Estimated by a model fitted to DFT

baddeleyite-type hafnia, (Si_{O}–In_{Hf}) defect complex by surrogate HSE06 → binding energy of the complex (In_{Hf} (q = -1) + Si_{O} (q = -1) → (In_{Hf}-Si_{O}) (q = -2), positive if bound) 0.41 eV
2H-molybdenum disulphide, (Li_{i}–Ti_{Mo}) defect complex by ML-predicted HSE06 → binding energy of the complex (Fermi energy at the conduction band edge, positive if bound) 0.91 eV